| Crystal | Space group | System | Theory | Remark | Result |
|---|---|---|---|---|---|
| Cd(0001)/HfO₂(101) (tetragonal zirconia type) | - | - | ML-r²SCAN+rVV10 | this method failed a lab check | work of separation 0.5 J/m2 |
| Pb₄Ga₄SrCs₄O₁₃ | #9 | - | ML-r2SCAN meta-GGA | - | average linear thermal expansion coefficient at 300 K 12 ×10⁻⁶ K⁻¹ |
| tetragonal Ba₃SiO₅(110)/orthorhombic SrCaGe(001) interface | - | - | ML-r²SCAN+rVV10 with HSE06 band edges | - | valence band offset ΔEv (positive if lower in SrCaGe) -3.4 eV |
| YCsSb | #156 | - | ML-r²SCAN+rVV10 | - | shear modulus 8 GPa |
| trigonal Ag₂F(101̄0) on top of orthorhombic AlGaN₂(100) [wurtzite (11-20)] | - | - | ML-r²SCAN+rVV10 with HSE06 band edges | this method failed a lab check | Ec − EF at the interface 2.9 eV |
| Mo(110)/C(001) (diamond type) | - | - | ML-r²SCAN+rVV10 | this method failed a lab check | work of separation 4.4 J/m2 |
| V₃CsTeSe₂ | #11 | - | ML-r²SCAN+rVV10 | - | shear modulus 14 GPa |
| PuLi₂Fr₂S₄ | #12 | - | ML-r2SCAN meta-GGA | - | effective mass of a hole (m*h) 2.4 m_0 |
| amorphous nickel-iridium-lanthanum-tungsten (64 at.% Ni, 16 at.% Ir, 14 at.% La and 6 at.% W) | - | - | ML-r2SCAN meta-GGA | a learned potential made the glass | formation energy per atom -0.1 eV/atom |
| monolayer MoTe2 on Rh(111) | - | - | ML-r²SCAN+rVV10 with HSE06 band edges | this method failed a lab check | Ec − EF at the interface 0.8 eV |
| (100) Sr₃SbI₃ surface | #214 | from the bulk band edges | ML-HSE06 hybrid DFT | - | ionization potential (IP) 4.6 eV |
| amorphous germanium-phosphorus-selenium (35 at.% Ge, 5 at.% P and 60 at.% Se) | - | - | ML-r²SCAN+rVV10 | a learned potential made the glass | elastic modulus (E) 20 GPa |
| interface of SrTi₀.₅Zr₀.₅O₃ with PbTi₀.₅Sn₀.₅O₃ grown on NdScO₃(001) | - | - | an ML model of a dielectric-dependent hybrid with spin–orbit coupling | this method failed a lab check | conduction band offset ΔEc (positive if lower in SrZr₀.₅Ti₀.₅O₃) -0.4 eV |
| amorphous Si-Y-Ta-O (cation ratio Si:Y:Ta = 60:23:17) | - | - | ML-r2SCAN meta-GGA | a learned potential made the glass | formation energy per atom -3.1 eV/atom |
| single-layer SnS in contact with Ti₃C₂Cl₂ | - | - | ML-r²SCAN+rVV10 with HSE06 band edges | this method failed a lab check | Ec − EF at the interface 1.6 eV |
| interface of Cd₀.₈₁₂₅Zn₀.₁₈₇₅Se with InSb grown on InP(001) | - | - | ML-HSE06 with spin–orbit coupling | this method failed a lab check | valence band offset ΔEv (positive if lower in InSb) -1.9 eV |
| InCl₂F | #71 | substitutional Zn impurity at the F site (Zn_F) | an ML model of the study of a defect (r²SCAN+rVV10, against HSE06's band edges) | further charges may be stable | ΔHf of the defect at EF = E_VBM + Eg/2 in its most favorable growth limit 0.8 eV |
| amorphous Si75Al22Y3 oxynitride with 40% N | - | - | ML-r2SCAN meta-GGA | a learned potential made the glass | estimated E_gap (incl. tail states) 3.6 eV |
| Zn2SiSe4 | I-42m | (100) surface | ML-r2SCAN meta-GGA | - | surface energy 0.4 J/m2 |
| Sn₃CdCa₃ | #12 | - | ML-r2SCAN meta-GGA | - | estimated electronic band gap 0.0 eV |
| Al₂PtSc₈ | #71 | - | ML-r2SCAN meta-GGA | - | Drude plasma frequency 2.0 eV |
| WPb₃MoZr₂Se₈O₅ | #62 | - | ML-r²SCAN+rVV10 | - | effective mass of a hole (m*h) 1.3 m_0 |
| (011̄) C₇H₈CuIN₂O surface | #2 | from the bulk band edges | ML-HSE06 hybrid DFT | - | ionization potential (IP) 5.1 eV |
| fcc Al(110) on top of orthorhombic Mg₂SiO₄(010) | - | - | ML-r²SCAN+rVV10 with HSE06 band edges | this method failed a lab check | Ec − EF at the interface 2.0 eV |
| interface of AlP₀.₉₃₇₅As₀.₀₆₂₅ with In₀.₅Al₀.₄₃₇₅Ga₀.₀₆₂₅P grown on GaAs(110) | - | - | ML-HSE06 with spin–orbit coupling | this method failed a lab check | valence band offset ΔEv (positive if lower in In₀.₅Al₀.₄₃₇₅Ga₀.₀₆₂₅P) -0.2 eV |
| MoK₆P₄ | #186 | - | ML-r²SCAN+rVV10 | - | estimated electronic band gap 1.0 eV |
| amorphous Sn-In-B-O (cation ratio Sn:In:B = 70:17:13) | - | - | ML-r²SCAN+rVV10 | a learned potential made the glass | elastic modulus (E) 119 GPa |
| ZnPS3 | Pm | P and S on each other's sites, charge: 0 | ML-r²SCAN+rVV10 | - | formation energy of a close antisite pair 3.3 eV |
| amorphous gallium-silver-arsenic-antimony (34 at.% Ga, 6 at.% Ag, 38 at.% As and 22 at.% Sb) | - | - | ML-r²SCAN+rVV10 | a learned potential made the glass | formation energy per atom 0.0 eV/atom |
| CoSi/In₂AsP(001) contact | - | - | ML-r2SCAN meta-GGA | - | specific interface energy γi 1.6 J/m2 |
| interface of YGaO₃ with LaGaO₃ grown on La₀.₅Bi₀.₅Ga₀.₇₅In₀.₂₅O₃(001) | - | - | an ML model of a dielectric-dependent hybrid with spin–orbit coupling | this method failed a lab check | conduction band offset ΔEc (positive if lower in YGaO₃) -0.1 eV |
| Pb₄Cu₁₂Zn₄La | #164 | - | ML-r2SCAN meta-GGA | - | estimated electronic band gap 0.0 eV |